Learned estimates of DFT results for real and hypothetical materials (not calculations)

With ML-HSE06, we obtain for Ca3BiO3Cl3 (space group No. 139) an estimated band gap of 4.33 eV.
Calculations on the Sr-La-Zn-Ni compound Sr2La2ZnNi5 (space group No. 1) with ML-r2SCAN yield a plasma frequency of 2.20 eV.
Calculations on the (110) face of barium gallium niobium oxide Ba2GaNbO6 (space group No. 87) with ML-r2SCAN yield a surface energy of 1.16 J/m2.
With ML-HSE06, we obtain for lithium nickel vanadate (LiNiVO4) (space group No. 29) an estimated band gap of 3.80 eV.